ML-r2SCAN+rVV10 predicts that amorphous SiO₂/Ta₂O₅-doped MgO (10.4 mol% SiO₂ and 4.2 mol% Ta₂O₅) (remark: a learned potential made the glass) has a tensile modulus of 124 GPa.

ML-r2SCAN+rVV10 predicts that amorphous Si₀.₇₅B₀.₁₆Al₀.₀₉O₀.₉₂N₀.₆₄ (remark: a learned potential made the glass) has a tensile modulus of 129 GPa.

ML-r2SCAN+rVV10 predicts that amorphous Al53Sr26Hf21 oxynitride with 25% N (remark: a learned potential made the glass) has a tensile modulus of 111 GPa.

ML-r2SCAN+rVV10 predicts that amorphous Ga53Sc47 oxynitride with 50% N (remark: a learned potential made the glass) has a tensile modulus of 135 GPa.

ML-DFT (r2SCAN) gives amorphous Ta₈₃N₁₇ (remark: a learned potential made the glass; the modulus is about 15% above a fully relaxed glass's) a tensile modulus of 187 GPa.

ML-r2SCAN+rVV10 predicts that amorphous HfO₂-Lu₂O₃-Al₂O₃-Ta₂O₅ (10.6 mol% Lu₂O₃, 7.5 mol% Al₂O₃ and 6.9 mol% Ta₂O₅, balance HfO₂) (remark: a learned potential made the glass) has a tensile modulus of 139 GPa.

ML-r2SCAN+rVV10 predicts that amorphous Al₂O₃-TiO₂-WO₃ (37.9 mol% Al₂O₃ and 8.3 mol% WO₃, balance TiO₂) (remark: a learned potential made the glass) has a tensile modulus of 134 GPa.

ML-r2SCAN+rVV10 predicts that amorphous Ag₆₀Se₃₇S₃ (remark: a learned potential made the glass) has a tensile modulus of 38.3 GPa.

ML-r2SCAN+rVV10 predicts that amorphous W₃₄H₃₁N₂₁C₁₄ (1.943 g/cm3) (remark: a learned potential made the glass) has a tensile modulus of 144 GPa.

ML-r2SCAN+rVV10 predicts that amorphous Si₀.₆₃La₀.₂₆Al₀.₁₁O₀.₃₆N₀.₉₇ (remark: a learned potential made the glass) has a tensile modulus of 144 GPa.

ML-r2SCAN+rVV10 gives amorphous Si₀.₅₉Al₀.₄₁O₀.₇₂N₀.₇₂ (remark: a learned potential made the glass) a tensile modulus of 179 GPa.

ML-r2SCAN+rVV10 gives amorphous Te₆₁Sb₃₂S₇ (remark: a learned potential made the glass) a tensile modulus of 20.8 GPa.

ML-r2SCAN+rVV10 gives amorphous HfO₂-Al₂O₃-ZrO₂-SiO₂ (12 mol% ZrO₂, 9.3 mol% Al₂O₃ and 5.5 mol% SiO₂, balance HfO₂) (remark: a learned potential made the glass) a tensile modulus of 147 GPa.

ML-r2SCAN+rVV10 gives amorphous Ga₂O₃-B₂O₃-Al₂O₃ (33 mol% B₂O₃ and 19 mol% Al₂O₃, balance Ga₂O₃) (remark: a learned potential made the glass) a tensile modulus of 94 GPa.

ML-r2SCAN+rVV10 predicts that amorphous Hf95Al5 oxynitride with 56% N (remark: a learned potential made the glass) has a tensile modulus of 168 GPa.

ML-r2SCAN+rVV10 gives amorphous Se₇₂As₁₈Ge₁₀ (remark: a learned potential made the glass) a tensile modulus of 13.4 GPa.